These calculated values have been blurred a little, so none is exact.

The approximate PBE0 functional places the (0/-) CTL above the VBM for the (Ta_Hf + Al_Hf) complex in monoclinic HfO2 (P21/c) at 4.81 eV.
In this work, the (0/-) CTL above the VBM for La on Hf's site next to N on O's site in HfSiO4 (I41/amd) at the approximate r2SCAN level is about 1.1 eV.
Note on the (W_Hf + Sn_Hf) complex in monoclinic HfO2: (2+/+) CTL above the VBM with approximate HSE06 is about 2.6 eV.
System: the (S_O + F_O) complex in α-quartz SiO2 (P3221) (remark: F_O–S_O(+1) has rearranged away from the named sites; the host may rearrange around F_O–S_O(+2)); functional: approximate PBE0; (2+/+) CTL above the VBM: 1.19 eV.
Within the approximate PBE0 approximation, the (0/-) CTL above the VBM for Al on Zr's site next to Mg on Zr's site in monoclinic ZrO2 (P21/c) (remark: the host may rearrange around Al_Zr–Mg_Zr(0); the host may rearrange around Al_Zr–Mg_Zr(-1)) takes the value 0.94 eV.
The table lists the approximate r2SCAN (4+/3+) CTL above the VBM for the (Si_Zr + C_O) complex in baddeleyite (ZrO2) as 2.00 eV.
Applied to the (Zr_Al + Y_Al) complex in 2H-AlN, approximate PBE0 gives the (+/0) CTL above the VBM as 4.8 eV.
Approximate r2SCAN puts the (2+/+) CTL above the VBM for C on Si's site next to Cl on C's site in 4H-SiC (P63mc) (remark: C_Si–Cl_C can rearrange into a lower defect) at about 1.88 eV.
Note that the approximate r2SCAN (2+/+) CTL above the VBM for the (V_Ti + V_O) complex in anatase (TiO2) (remark: the host may rearrange around v_O–v_Ti(+2); a lower state of v_O–v_Ti(+2) may be missing; the host may rearrange around v_O–v_Ti(+1)) is about 0.2 eV.
Within approximate PBE0, the (0/-) CTL above the VBM for the (H_i + Ti_Mg) complex in MgO (Fm-3m) comes to about 5.7 eV.
Our approximate HSE06 estimate of the (0/2-) CTL above the VBM for the (Ga_Zr + F_O) complex in monoclinic ZrO2 is about 4.9 eV.
For the (0/-) CTL above the VBM for the (La_Al + C_O) complex in α-Al2O3 (R-3c), the approximate HSE06 value is about 4.17 eV.
The value we adopt for the approximate HSE06 (-/3-) CTL above the VBM of N_i in monoclinic HfO2 (P21/c) (remark: N_i(-3) can rearrange into a lower defect; the host may rearrange around N_i(-3); N_i can rearrange into a lower defect) is 4.1 eV.
The approximate HSE06 prediction for the (+/0) CTL above the VBM of the (Si_Al + B_Al) complex in wurtzite AlN is 4.91 eV.
For the (0/-) CTL above the VBM of the (Sn_C + S_C) complex in diamond (C) (remark: S_C–Sn_C(0) has rearranged away from the named sites; the host may rearrange around S_C–Sn_C(0); S_C–Sn_C(0) may not be converged; S_C–Sn_C(-1) has rearranged away from the named sites; the host may rearrange around S_C–Sn_C(-1); S_C–Sn_C(-1) may not be converged), approximate HSE06 yields about 3.23 eV.
The (+/0) CTL above the VBM that approximate HSE06 assigns to the (Hf_Al + Ca_La) complex in rhombohedral LaAlO3 (R-3c) is -0.10 eV.
